| Formula | Space group | System | Theory | Remark | Result |
|---|---|---|---|---|---|
| 1L GaSe supported on PdBi$_2$ | - | - | ML-r²SCAN+rVV10 with HSE06 band edges | this method failed a lab check | electron barrier 0.51 eV |
| K$_2$Nb$_3$Sb$_3$O$_{16}$ | P$\bar{1}$ | - | ML-r2SCAN meta-GGA | without LO-TO splitting | top optical phonon 916 cm⁻¹ |
| SrZn on amorphous HfO2 | - | - | ML-r2SCAN meta-GGA | a learned potential made the glass | unrelaxed work of separation 2.36 J/m² |
| YIn | Pm-3m | - | ML-r2SCAN meta-GGA | without LO-TO splitting | top optical phonon 138 cm⁻¹ |
| V$_2$FeMo$_3$O$_{14}$ | Cmcm | - | ML-r²SCAN+U | - | predicted band gap 0.73 eV |
| cubic MgPd(110)/defect chalcopyrite ZnIn$_2$Se$_4$(100) Schottky contact | - | - | ML-r²SCAN+rVV10 with HSE06 band edges | this method failed a lab check | electron barrier 0.47 eV |
| (1 1 1) Ca$_2$HgZnSe$_4$ surface | I$\bar{4}$2m | - | ML-r2SCAN meta-GGA | - | ionization potential 5.49 eV |
| (0 0 1) Ti$_{11}$Pt$_{12}$ surface | P$\bar{1}$ | - | ML-RPBE | - | adsorption energy of CO by RPBE -1.23 eV |
| cubic ZnTe(100)/orthorhombic BaSiN$_2$(010) | - | - | ML-r²SCAN+rVV10 | this method failed a lab check | work of separation 0.64 J/m² |
| Zr$_4$Pt | I4/m | - | ML-r2SCAN meta-GGA | without LO-TO splitting | top optical phonon 189 cm⁻¹ |
| TiIr$_2$O$_6$ | Pnnm | O hopping between interstitial positions, path: the easiest | ML-r²SCAN on a learned potential's paths | - | migration barrier 0.93 eV |
| LiGaO$_2$(010)/Cr(110) interface | - | - | ML-r²SCAN+rVV10 with HSE06 band edges | - | electron barrier 0.96 eV |